Rough figures, taken from calculations and perturbed at random.

System: C substituting for O in monoclinic O2Zr (P2_1/c, No. 14) (remark: the host may rearrange around C_O(+4)); functional: approximate PBE0; charge-state transition level (4+/3+) referenced to the VBM: about 2.7 eV.
If you need the charge-state transition level (2+/0) referenced to the VBM for S substituting for P paired with O substituting for P in GaP (remark: the host may rearrange around O_P–S_P(0)), approximate r2SCAN gives 0.84 eV.
Checked the approximate HSE06 charge-state transition level (0/1-) referenced to the VBM for a C vacancy paired with a Mg substitutional in C (Fd-3m, No. 227) and got about 2.60 eV.
Our approximate PBE0 estimate of the charge-state transition level (2+/1+) referenced to the VBM for a vacant Ga site paired with Zn substituting for Ga in β-Ga2O3 (C2/m, No. 12) (remark: Zn_Ga–v_Ga(+2) can rearrange into a lower defect; the host may rearrange around Zn_Ga–v_Ga(+2); Zn_Ga–v_Ga(+1) can rearrange into a lower defect; the host may rearrange around Zn_Ga–v_Ga(+1); Zn_Ga–v_Ga can rearrange into a lower defect) is 1.1 eV.
Our approximate HSE06 estimate of the charge-state transition level (3+/1+) referenced to the VBM for a H interstitial defect paired with a vacant O site in wurtzite BeO (P6_3mc, No. 186) (remark: the atom fills the vacancy) is about 1.50 eV.
Property: charge-state transition level (0/1-) referenced to the VBM; system: B on Si's site next to N on Si's site in diamond cubic Si (Fd-3m); approximate HSE06 value: 0.72 eV.
